Surrogate-model predictions for known or invented materials (not simulated directly).

When the Ga_Si defect in magnesium orthosilicate [P3̄m1, No. 164] is calculated with ML-HSE06 (remark: further charges may be stable), the ε(0/-) − Ev is 1.33 eV. We ran ML-r2SCAN with HSE06 band edges on the N_O defect in MgTe₂O₅ [Pbcn, No. 60] (remark: further charges may be stable) and found that its ε(0/-) − Ev is 0.54 eV. We ran ML-HSE06 on the Vac_Sr defect in Sr₄Bi₂O [I4/mmm, No. 139] (remark: further charges may be stable) and found that its ε(0/-) − Ev is 0.00 eV. When the Li_Sr defect in SrCaMg₄Sb₄ [R3c, No. 161] is calculated with ML-HSE06 (remark: further charges may be stable), the ε(0/-) − Ev is 0.00 eV. We ran ML-HSE06 on the Se_Bi defect in BiScSe₃ [R3m, No. 160] (remark: further charges may be stable) and found that its ε(0/-) − Ev is 0.41 eV. When O vacancy in Sr7Sn(BO3)6 [R-3] is calculated with ML-DD-RSH-CAM (remark: further charges may be stable), the ε(0/-) − Ev is 7.02 eV. When the Cr_Ga defect in GaAl₃Sb₄ [P4̄3m, No. 215] is calculated with ML-r2SCAN+rVV10 with HSE06 band edges (remark: further charges may be stable), the ε(0/-) − Ev is 0.59 eV. When the Mn_Th defect in ThGe₂O₆ [C2/c, No. 15] is calculated with ML-r2SCAN with HSE06 band edges (remark: further charges may be stable), the ε(0/-) − Ev is 2.38 eV. When N on O's site in Li2O2 [P-62m] is calculated with ML-r2SCAN with HSE06 band edges (remark: further charges may be stable), the ε(0/-) − Ev is 3.05 eV. We ran ML-HSE06 on the Au_Cd defect in Cd₂ZnTe₃ [Cc, No. 9] (remark: further charges may be stable) and found that its ε(0/-) − Ev is 0.35 eV. We ran ML-HSE06 on the C_As defect in Si₁₁As₄ [C2/m, No. 12] (remark: further charges may be stable) and found that its ε(0/-) − Ev is 0.12 eV. We ran ML-r2SCAN+rVV10 with HSE06 band edges on N on Se's site in RbBSe3 [P21/c] (remark: further charges may be stable) and found that its ε(0/-) − Ev is 0.89 eV.